Machine-learning estimates, not calculations

face-centered cubic Au(111) grown on orthorhombic Bi$_2$O$_2$S(110)
functional: ML-estimated r²SCAN+rVV10
remark: this method failed a lab check: work of separation
work of separation (WoS): 0.7 J/m2

tetragonal MgF$_2$(110) grown on cubic Ge(111)
functional: ML-estimated r²SCAN+rVV10
work of separation (WoS): 0.5 J/m2

trigonal Pr$_2$O$_3$(0001) grown on SiC(111)A (F$\bar{4}$3m)
functional: ML-estimated r²SCAN+rVV10
work of separation (WoS): 2.4 J/m2

cubic LaZn(111) grown on ζ-Fe2N-type W$_2$C(010)
functional: ML-estimated r²SCAN+rVV10
work of separation (WoS): 3.6 J/m2

CaF2-type NiSi$_2$(111) grown on monoclinic TiS$_3$(001)
functional: ML-estimated r²SCAN+rVV10
remark: this method failed a lab check: work of separation
work of separation (WoS): 0.7 J/m2

cubic LaSn$_3$(100) grown on W5Si3-type V$_5$Si$_3$(100)
functional: ML-estimated r²SCAN+rVV10
work of separation (WoS): 3.3 J/m2

I-42m Ag2ZnSnS4(001) on P-3m1 CaI2(0001)
functional: ML-estimated r²SCAN+rVV10
work of separation (WoS): 0.3 J/m2

Pm-3m TbHg(100) on C2/m As2Te3(201)
functional: ML-estimated r²SCAN+rVV10
remark: this method failed a lab check: work of separation
work of separation (WoS): 2.8 J/m2

cubic FeNi$_3$(111) grown on rhombohedral Fe$_2$O$_3$(0001)
functional: ML-estimated r²SCAN+rVV10
remark: this method failed a lab check: work of separation
work of separation (WoS): 1.5 J/m2

1T-PtTe$_2$(0001) grown on high-temperature BaSiO$_3$(001)
functional: ML-estimated r²SCAN+rVV10
remark: this method failed a lab check: work of separation
work of separation (WoS): 0.3 J/m2

hexagonal Pt$_2$Ge(11$\bar{2}$1) grown on hexagonal Ti(0001)
functional: ML-estimated r²SCAN+rVV10
work of separation (WoS): 5.1 J/m2

Pbcn W2C(101) on Cmcm Zr3AlN(001)
functional: ML-estimated r²SCAN+rVV10
work of separation (WoS): 4.5 J/m2

orthorhombic V$_3$B$_4$(001) grown on tetragonal SrS$_2$(112)
functional: ML-estimated r²SCAN+rVV10
remark: this method failed a lab check: work of separation
work of separation (WoS): 3.1 J/m2

MgCu2-type ZrW$_2$(110) grown on cubic Rb$_2$S(110)
functional: ML-estimated r²SCAN+rVV10
remark: this method failed a lab check: work of separation
work of separation (WoS): 1.3 J/m2

CuAu-type NbIr(100) grown on tetragonal VNi$_3$(101)
functional: ML-estimated r²SCAN+rVV10
work of separation (WoS): 6 J/m2

cubic Cu$_3$Au(111) grown on B2 TbZn(111)
functional: ML-estimated r²SCAN+rVV10
work of separation (WoS): 3 J/m2

rhombohedral AlF$_3$(01$\bar{1}$2) grown on cubic MgTe$_2$(100)
functional: ML-estimated r²SCAN+rVV10
work of separation (WoS): 1 J/m2

Rh(111)/LiYF$_4$(112) (scheelite type) interface
functional: ML-estimated r²SCAN+rVV10
remark: this method failed a lab check: a work of adhesion's change between two substrates
interfacial cleavage energy: 0.6 J/m2

B2 PrCd(110) grown on cubic TiN(100)
functional: ML-estimated r²SCAN+rVV10
work of separation (WoS): 1.5 J/m2

B2 PrCd(111) grown on trigonal GeO$_2$(10$\bar{1}$0)
functional: ML-estimated r²SCAN+rVV10
remark: this method failed a lab check: work of separation
work of separation (WoS): 3.6 J/m2

β-Li$_3$Sb(110) grown on cubic Li$_2$AgSb(110)
functional: ML-estimated r²SCAN+rVV10
work of separation (WoS): 1.3 J/m2

orthorhombic YGe$_3$(010) grown on body-centered cubic Ta(111)
functional: ML-estimated r²SCAN+rVV10
work of separation (WoS): 4.5 J/m2

hexagonal Co(0001) grown on orthorhombic SrSn(001)
functional: ML-estimated r²SCAN+rVV10
work of separation (WoS): 1.9 J/m2

Mn5Si3-type Ti$_5$Si$_3$(0001) grown on trigonal SnSe$_2$(0001)
functional: ML-estimated r²SCAN+rVV10
remark: this method failed a lab check: work of separation
work of separation (WoS): 3.5 J/m2